| formula | symmetry | functional | unscreened plasma energy of free electrons [eV] |
|---|---|---|---|
| Mn6SnGePd5 | No. 160 | ML-r2SCAN meta-GGA | 3.37 |
| Ti4NbAl2Ni8Pt2 | C2/m | ML-r2SCAN meta-GGA | 2.53 |
| ZrTaMo6S16 | Pmm2 | ML-r²SCAN+rVV10 | 1.54 |
| Ra3Nb2S7 | No. 139 | ML-r²SCAN+rVV10 | 2.86 |
| Ni3Pt3Sn2 | Pmmm | ML-r2SCAN meta-GGA | 1.94 |
| Ir3PdB | No. 166 | ML-r2SCAN meta-GGA | 5.59 |
| PdIn2Ga3 | P63/mmc | ML-r2SCAN meta-GGA | 6.84 |
| Gd2Os | No. 139 | ML-r2SCAN meta-GGA | 2.94 |
| Ti3Fe2Al | No. 123 | ML-r2SCAN meta-GGA | 3.35 |
| MgHf2Ta2C2 | No. 139 | ML-r2SCAN meta-GGA | 3.50 |
| PdAl4Si | No. 141 | ML-r2SCAN meta-GGA | 4.40 |
| La6Zn6InSn2 | No. 12 | ML-r2SCAN meta-GGA | 1.87 |
| Th4B11PdRu10Pt6 | No. 139 | ML-r2SCAN meta-GGA | 2.93 |
| Hf2TiC3 | No. 164 | ML-r2SCAN meta-GGA | 3.68 |
| Co2PAs | Pmc21 | ML-r2SCAN meta-GGA | 3.63 |
| BaNi2SiGe | No. 129 | ML-r2SCAN meta-GGA | 4.25 |